Machine-learning estimates for materials that may not exist (not simulated directly).

crystal; space group; theory; result
TlScPuO6; P-31c; ML-r²SCAN+U; predicted least direct gap 1.19 eV
Sn3LiCu2; No. 2; ML-DFT (r2SCAN); hydrostatic bulk modulus 59 GPa